# Approximate values from a learned model for possibly hypothetical materials (not simulated directly)

Calculations on Pm-3m KMgF3(110) on Pnma GdScO3(100) with ML-r2SCAN+rVV10 with HSE06 band edges (remark: 4f levels left out) yield a band offset VBM(KMgF3) − VBM(GdScO3) of -3.4 eV.
With ML-r2SCAN+rVV10, we obtain for Mg(0001) (P6_3/mmc) covered by W(100) (Im-3m) (remark: this method failed a lab check) an ideal work of separation (W_sep) of 3.1 J/m2.
With ML-r2SCAN, we obtain for crystalline MoVN2/HfO2 (remark: a learned potential made the glass; this method failed a lab check) an eWF of 4.0 eV.
Calculations on (Sr,Be)Ox-inserted amorphous SiO2/HfO2 (inserted cations: 50% Sr, 50% Be) with ML-r2SCAN (remark: a learned potential made the glass; this method failed a lab check; the HfO2 is largely crystalline) yield a ΔVT of -0.66 V.
With ML-r2SCAN, we obtain for a SrCaB4C4(001) slab (P4/mbm, tetragonal) a specific surface energy of 1.3 J/m2.
With an ML model of the study of adsorption in HSE06+D4 (starting from r2SCAN's structures), we obtain for a Ce3YN4(201) slab (Cmmm, orthorhombic) an energy of adsorption of CO from the D4-corrected HSE06 hybrid functional of -1.5 eV.
Calculations on amorphous Hf65Zn35 oxynitride with 60% N with ML-r2SCAN with HSE06's shift (remark: a learned potential made the glass; this method failed a lab check) yield an estimated Tauc band gap of 2.9 eV.
With ML-r2SCAN, we obtain for BaRhGa2 (Cmcm, orthorhombic) a modulus of rigidity (G) of 25 GPa.